Estimates, from a fitted model

compound | ML-estimated fundamental gap [eV]
BiCrSe3 0.38
BaBiClO1.8Ni0.2 2.4
CoGe3P3 0.9
RbP3O8 7.5
Cd4GeS6Co0.0037Fe0.0013 2.5
BeSiAs2 1.7
CsCaBr2.36Cl0.64 6.9
La0.7In1.3S3 (C2/m, monoclinic) 1.7